Approximate values from a learned model for possibly hypothetical materials (not calculations)

- Ti3Co2Si [R-3m], (02-21) surface: ML-r²SCAN work function 4.01 eV
- orthorhombic CsInO2 [Cmce], (010) surface plane: ML-r²SCAN ionization energy 3.55 eV
- LaCu2(10-11) (P6/mmm)/Nb3Te(110) (Pm-3n), coincidence cell 2: ML-r2SCAN+rVV10 (remark: this method failed a lab check) work of separation 3.00 J/m²
- monoclinic ordered Al1.5In1.5V15Au [Pm], (10-1) surface plane: ML-r²SCAN surface energy 2.17 J/m²
- orthorhombic Tb6Zn11Rh11 [Immm]: ML-r²SCAN formation energy -0.68 eV per atom
- monoclinic MgWO4 [P2/c], Mg and W on each other's sites, charge: 0: ML-r²SCAN energy to exchange two nearby atoms 4.51 eV
- Al0.5Ga0.5As/Si0.5Ge0.5 on In0.375Al0.625As(001): ML-HSE06 + SOC (remark: this method failed a lab check) electron barrier from the first layer into the second -0.59 eV
- orthorhombic V12Sn3P [Pmmm], vanadium vacancy migration, path: the easiest: ML-r2SCAN on a learned potential's paths migration barrier 0.88 eV
- triclinic BaZnTi2O6 [P1]: ML-r2SCANh (remark: without LO-TO splitting) highest zone-center phonon 804 cm⁻¹
- Mg6B2N [P-6m2], (10-10) surface: ML-r²SCAN work function 3.47 eV
- cubic CoGa [Pm-3m], (110) surface plane: ML-RPBE adsorption energy of CO by RPBE -1.62 eV
- trigonal K2CsF3 [P-3m1], (10-12) surface plane: ML-r²SCAN surface energy 0.23 J/m²